ML-r2SCAN gives the (201) surface of SrPd5Si (space group P4/mmm) a work function of 3.7 eV.
ML-r2SCAN gives ZnPd3Y4 (space group P4/mmm) an intraband plasma frequency of 5.1 eV.